Rough figures, taken from calculations and perturbed at random.

The approximate HSE06 prediction for the E(Ga site, 2nd GaAs atomic layer) − E(main interface site) of In incorporated on Al or Ga sites at the AlAs/GaAs(001) heterojunction interface (1.56 × 10¹⁴ atoms per square centimeter) is about -0.03 eV.
For substitutional Mg on Ge or Si sites at the Ge/Si(111) interface (1.95 × 10¹⁴ atoms per square centimeter), the energy for Si-site substitution in the sixth atomic plane of Si with respect to the main interfacial site at the approximate r²SCAN level of theory is about 0.9 eV.
According to approximate HSE06, the ΔE vs. main interface site (Ge site, Ge interior) for substitutional Te on Ge or Si sites at the Ge/Si(110) interface (1.59 × 10¹⁴ atoms per square centimeter) equals -0.07 eV.
The approximate HSE06 result for the E(P site, bulk InP) − E(main interface site) of Bi incorporated on As or P sites at the In0.5Ga0.5As/InP(001) heterojunction interface (1.43 × 10¹⁴ atoms per square centimeter) is about 0.1 eV.
Approximate HSE06 puts the energy on the substitutional site in the first atomic layer of Ge relative to the main interface site for substitutional C on the Ge site at the GaAs/Ge(110) interface (1.46 × 10¹⁴ atoms per square centimeter) at 0.0 eV.
The approximate HSE06 functional places the E(Ga site, bulk GaN) − E(main interface site) for Zn incorporated on Ga or In sites at the In0.25Ga0.75N/GaN(0001) heterojunction interface (2.85 × 10¹⁴ atoms per square centimeter) at about 0.04 eV.
The E(Si site, bulk Si0.5Ge0.5) − E(main interface site) for Al in place of Ge or Si at the interface of Si0.5Ge0.5 on Si(001) (1.69×10¹⁴ per cm²) (remark: the alloy is an ordered stand-in), according to approximate r²SCAN, is about -0.02 eV.
Going by approximate r²SCAN, the ΔE vs. main interface site (Ge site, Ge interior) for Ga in place of Ge or Si at the interface of Ge on Si0.25Ge0.75(001) (1.59×10¹⁴ per cm²) (remark: the alloy is an ordered stand-in) should be -0.1 eV.
Property: E(Si site, bulk Si0.5Ge0.5) − E(main interface site); system: the Si0.5Ge0.5/Ge(001) heterojunction with an interfacial Ge or Si atom replaced by Be (1.55 × 10¹⁴ atoms per square centimeter) (remark: the alloy is an ordered stand-in); approximate r²SCAN value: about 0.49 eV.
